Machine-learning estimates, not calculations

When the Hf_Zn–O_i complex in IGZO (InGaZnO4) (space group P2/m) (an ordered alloy) is calculated with ML-estimated HSE06, the binding energy of the complex (neutral pair from neutral constituents, positive means attraction) is 2.69 eV.